crystal; space group; case; method; remark; result
NdNi₂Al₅; Immm, orthorhombic; -; ML-r²SCAN; -; shear modulus 71 GPa
La₂AuIn₈; P4/mmm, tetragonal; -; ML-r²SCAN; -; bulk modulus 57 GPa
AlAs0.625Sb0.375/In0.25Al0.75As on InP(001); -; -; ML-HSE06+SOC; this method failed a lab check; hole barrier from the first layer into the second 0.26 eV
K₃Au₃Bi₂; C2/c, monoclinic; -; ML-r²SCAN; -; energy of formation -0.42 eV per atom
Ca₂Y₁₆Fe₃Au₃; P4/nmm, tetragonal; -; ML-r²SCAN; -; energy of formation -0.17 eV per atom
BaCO₃(101) on a cubic CuI(110) substrate; -; -; ML-r2SCAN+rVV10; this method failed a lab check; work of separation 0.33 J/m²
Fm-3m LaSe(100) on Fddd Ag2SeO4(001); -; -; ML-r2SCAN+rVV10; this method failed a lab check; work of separation 3.03 J/m²
amorphous Zn40In32Sn16Si12 oxide; -; -; ML-r2SCAN+rVV10; a learned potential made the glass; density 5.86 g/cm³
(112̄6)-oriented V₄CoPt₃N₂ surface; R3̄m, rhombohedral; -; ML-r²SCAN; -; work function 4.38 eV
GaCd₄O₅; I4/m, tetragonal; -; ML-GGA-PBEsol; -; shear modulus 50 GPa
BiSnO₂Br; Cmcm, orthorhombic; -; ML-r2SCAN+rVV10; -; mean electron mass 0.37 electron masses
Ga₂SiN₃; Imm2, orthorhombic; -; ML-HSE; -; predicted band gap 2.67 eV
(310)-oriented La₃₁Nb surface; C2/m, monoclinic; -; ML-BEEF-vdW, on RPBE's structures; -; adsorption energy of H by BEEF-vdW -0.80 eV
ZnAl₂Te₃Se; P1, triclinic; -; ML-r2SCAN and r2SCAN+rVV10; -; static permittivity 9.4
W4Rh5Cu; Pmmm; (001) surface; ML-r2SCAN+rVV10; -; work function 4.88 eV
BaLaGa₄NiPdPt₂; R3m, rhombohedral; -; ML-r²SCAN; -; energy of formation -0.79 eV per atom
SrCu₂Al₃; Cmcm, orthorhombic; -; ML-r²SCAN; -; bulk modulus 79 GPa
amorphous silicon tantalum titanium oxynitride (Si₀.₈₁Ta₀.₁₅Ti₀.₀₄O₁.₅₀₉N₀.₃₇₇); -; -; an ML model of a learned potential; -; density 3.24 g/cm³
CdBe₄Se₅; Pna2₁, orthorhombic; -; ML-r2SCAN+rVV10; -; energy of formation -0.86 eV per atom
(101̄1)-oriented Sr₃(PO₄)₂ surface; R3̄m, rhombohedral; -; ML-r²SCAN; -; surface energy 0.81 J/m²
Ag₂BaS₂(0001) on a Zn(0001) substrate; -; -; ML-r2SCAN+rVV10; this method failed a lab check; work of separation 0.98 J/m²
C₁₂H₁₁Br₂NO₂; P1̄, triclinic; -; ML-r²SCAN; -; electronic permittivity by r2SCAN 3.03
Sc₆PdIn₅; Cmmm, orthorhombic; -; ML-r²SCAN; -; resistivity at 300 K 48 μΩ cm
amorphous germanium silicon oxide (Si/(Ge+Si) = 0.1); -; -; ML-r²SCAN; a learned potential made the glass; static dielectric constant 5.39